Surrogate-model predictions

{"compound": "ZnSe", "space_group": "F-43m", "system": "Ni migration by the vacancy mechanism, zinc-blende, on Zn's site, paired with a vacancy of Zn, charge -3", "method": "ML-estimated r2SCAN", "migration barrier [eV]": 1.22}
{"compound": "LaAlO3", "space_group": "R-3c", "system": "Fe migration by the interstitial mechanism, rhombohedral, charge +3", "method": "surrogate r2SCAN", "migration barrier [eV]": 2.14}
{"compound": "HfO2", "space_group": "P2_1/c, #14", "system": "migration of the yttrium interstitial, monoclinic, 3+ charge state", "method": "ML-HSE06", "migration barrier [eV]": 2.38}
{"compound": "GaN", "space_group": "P63mc", "system": "Zr migration by the interstitial mechanism, wurtzite, charge +2", "method": "surrogate r2SCAN", "migration barrier [eV]": 1.73}